ML-r2SCAN with HSE06's shift gives Ge0.34S0.33As0.33 glass (remark: a learned potential made the glass; this method failed a lab check) a predicted Tauc gap energy ET of 1.0 eV.
ML-r2SCAN with HSE06's shift gives Zr0.53Y0.47O1.77 glass (remark: a learned potential made the glass; this method failed a lab check) a predicted Tauc gap energy ET of 5.2 eV.
ML-r2SCAN with HSE06's shift predicts that amorphous Zn50S22Mg14Sr14 oxide (remark: a learned potential made the glass; this method failed a lab check) has a predicted Tauc gap energy ET of 4.0 eV.
ML-r2SCAN with HSE06's shift gives silicon aluminum oxynitride glass (Si0.77Al0.23O1.747N0.092) (remark: a learned potential made the glass; this method failed a lab check) a predicted Tauc gap energy ET of 6.6 eV.